Task: estimate the ML-r²SCAN + SOC result for Al3 F12 Na1 Tl2 (space group R-3m, rhombohedral).
Answer: valence-band spin-splitting coefficient α 0.0000 eV Å

Q: What does ML-r²SCAN + SOC give for NaMgAlAs2 (space group P21/m)?
A: The valence-band spin-splitting coefficient α is 0.0000 eV Å.

Task: estimate the ML-r²SCAN + SOC result for Ba1 F13 Mg1 Tl3 (space group R-3, rhombohedral).
Answer: valence-band spin-splitting coefficient α 0.0000 eV Å

Task: estimate the ML-r²SCAN + SOC result for Br4 Fr2 I2 Ti1 (space group I4/mmm, tetragonal).
Answer: valence-band spin-splitting coefficient α 0.0000 eV Å

Task: estimate the ML-r²SCAN + SOC result for ordered GeTe₀.₅Se₀.₅ (space group R3m, rhombohedral).
Answer: valence-band spin-splitting coefficient α 0.6383 eV Å

Q: What does ML-r²SCAN + SOC give for barium magnesium disilicate (Ba₂MgSi₂O₇) (space group P2₁/c, monoclinic)?
A: The valence-band spin-splitting coefficient α is 0.0000 eV Å.

Q: What does ML-r²SCAN + SOC give for C6 Cs4 N6 Ru1 (space group C2/m, monoclinic)?
A: The valence-band spin-splitting coefficient α is 0.0000 eV Å.

Task: estimate the ML-r²SCAN + SOC result for C14H24AuKAs2O6S2 (space group P-1).
Answer: valence-band spin-splitting coefficient α 0.0000 eV Å

Task: estimate the ML-r²SCAN + SOC result for lanthanum magnesium pentaborate (LaMgB₅O₁₀) (space group P2₁/c, monoclinic).
Answer: valence-band spin-splitting coefficient α 0.0000 eV Å

Task: estimate the ML-r²SCAN + SOC result for BaGa2Sn2As2N2 (space group P21/c).
Answer: valence-band spin-splitting coefficient α 0.0000 eV Å

Task: estimate the ML-r²SCAN + SOC result for Dy2 K2 S6 Zr1 (space group C2/m, monoclinic).
Answer: valence-band spin-splitting coefficient α 0.0000 eV Å

Q: What does ML-r²SCAN + SOC give for palladium disulfide (PdS₂) (space group C2/c, monoclinic)?
A: The valence-band spin-splitting coefficient α is 0.0000 eV Å.

Q: What does ML-r²SCAN + SOC give for Ge11H8KN5O3 (space group Pmm2)?
A: The valence-band spin-splitting coefficient α is 0.0828 eV Å.

Task: estimate the ML-r²SCAN + SOC result for Ag10 Bi1 Po6 S5 Ta3 Te3 (space group Cm, monoclinic).
Answer: valence-band spin-splitting coefficient α 0.6016 eV Å

Q: What does ML-r²SCAN + SOC give for Ge1 Mg4 P4 (space group P4₂/nmc, tetragonal)?
A: The valence-band spin-splitting coefficient α is 0.0000 eV Å.

Task: estimate the ML-r²SCAN + SOC result for Mn2AlGa3F16 (space group C2).
Answer: valence-band spin-splitting coefficient α 0.0373 eV Å

Task: estimate the ML-r²SCAN + SOC result for K3 Lu1 O8 V2 (space group P-3m1, trigonal).
Answer: valence-band spin-splitting coefficient α 0.0000 eV Å

Task: estimate the ML-r²SCAN + SOC result for Bi2 C2 Ca6 Si1 (space group P4bm, tetragonal).
Answer: valence-band spin-splitting coefficient α 0.1499 eV Å

Q: What does ML-r²SCAN + SOC give for Sr(BrO2)2 (space group Ccce)?
A: The valence-band spin-splitting coefficient α is 0.0000 eV Å.

Task: estimate the ML-r²SCAN + SOC result for Be1 K1 P1 (space group P4₂/mmc, tetragonal).
Answer: valence-band spin-splitting coefficient α 0.0000 eV Å

Task: estimate the ML-r²SCAN + SOC result for O3 Ra1 Ti1 (space group C2/m, monoclinic).
Answer: valence-band spin-splitting coefficient α 0.0000 eV Å

Q: What does ML-r²SCAN + SOC give for Ga1 La2 O6 Y1 (space group Cmc2₁, orthorhombic)?
A: The valence-band spin-splitting coefficient α is 0.1097 eV Å.

Task: estimate the ML-r²SCAN + SOC result for Ca4 Cu2 O1 (space group I4/mmm, tetragonal).
Answer: valence-band spin-splitting coefficient α 0.0001 eV Å

Task: estimate the ML-r²SCAN + SOC result for C₁₂H₁₀Cl₂N₂O₄Fe (space group P-1, triclinic).
Answer: valence-band spin-splitting coefficient α 0.0000 eV Å

Task: estimate the ML-r²SCAN + SOC result for Br8 Rb2 Sr1 (space group C2/m, monoclinic).
Answer: valence-band spin-splitting coefficient α 0.0000 eV Å

Q: What does ML-r²SCAN + SOC give for O6 Pd1 Rb2 Y2 (space group C2/m, monoclinic)?
A: The valence-band spin-splitting coefficient α is 0.0000 eV Å.

Q: What does ML-r²SCAN + SOC give for C12H17GaFr4O18 (space group P-1)?
A: The valence-band spin-splitting coefficient α is 0.0000 eV Å.

Task: estimate the ML-r²SCAN + SOC result for Co1 Cu1 Sn2 Zr2 (space group I-42d, tetragonal).
Answer: valence-band spin-splitting coefficient α 0.0803 eV Å

Task: estimate the ML-r²SCAN + SOC result for Ag1 F3 Ge1 (space group P2₁3, cubic).
Answer: valence-band spin-splitting coefficient α 0.1161 eV Å

Task: estimate the ML-r²SCAN + SOC result for PuCl3 (space group R-3m).
Answer: valence-band spin-splitting coefficient α 0.0000 eV Å

Task: estimate the ML-r²SCAN + SOC result for O2 Pd1 Rb2 (space group Immm, orthorhombic).
Answer: valence-band spin-splitting coefficient α 0.0000 eV Å

Q: What does ML-r²SCAN + SOC give for SrTeS3 (space group P21/m)?
A: The valence-band spin-splitting coefficient α is 0.0000 eV Å.